Estimates, from a fitted model

For each compound: ML-estimated bandgap [eV]; ML-estimated Young's modulus E [GPa]; ML-estimated modulus of rigidity [gigapascals]; ML-estimated static dielectric constant ε_s
GdGa3S6 = 2.80 67 26.2 13.2
TeI2 (Pnma, orthorhombic) = 1.53 18.9 7.4 12.8
PbTb2O4 = 3.21 118 46.0 24.5
Al2BaSiS6 = 4.05 58 22.5 11.0
InSc4SbS9 = 1.65 76 29.9 23.3
Cu1.6Li0.4SnS3 = 1.25 63 24.3 11.5
Bi3S2NO11 = 3.61 65 26.1 27.6
Ga0.95Al0.05N = 3.43 279 115 9.8
Fe0.38Ga0.62N = 1.55 208 80 14.9
As2Mg2Se5 (P2_1, monoclinic) = 1.72 48.3 19.2 14.3
KAuBr3 = 1.49 16.7 6.2 11.9
TcNa0.99Rb0.01O4 = 3.37 35.7 14.6 6.8
Cd2HgSe3 = 0.88 43.2 15.8 13.2
BaRbPO4 = 7.12 63 25.5 10.1
CsTi1.39W0.61O6 = 3.17 116 43.4 26.3
Ge1.95Si0.05SeS3 = 2.85 30.3 12.2 7.5
Fe0.97Mg0.03AgSe2 = 0.33 35.5 13.2 14.7
InAs0.73Sb0.27 = 0.19 66 26.7 15.5
BaSi0.98Ge0.02N2 (Cmce, orthorhombic) = 4.04 117 45.7 14.9
Na2SrSiSe4 = 3.34 37.5 15.3 10.7
AgNaTe (Pnma, orthorhombic) = 1.20 32.6 12.7 14.8
Ti0.7Hf0.3O2 (P2_1/c, monoclinic) = 3.39 241 93 32.3
CdIn2S3.95Se0.05 = 2.30 64 23.7 12.3
Ag2GeSe2.25S0.75 = 1.35 36.0 12.9 11.7
Hf0.7968Mn0.0332SnTe4 = 0.40 40.9 16.6 31.9
C0.97O0.03 = 2.66 312 135 5.8
Na0.06Li0.94Sr2Fe2N3 = 0.77 105 41.1 18.6
RbGd2Ag3Se5 = 1.70 53 21.3 15.1
K2Ba2C3O9 = 6.09 41.2 16.4 7.5
CsAlSe2 = 3.70 17.9 7.0 7.3
CdSe0.9O0.1 = 1.62 42.0 15.3 10.3
Zr0.98Hf0.02TiS4 = 1.02 63 26.3 84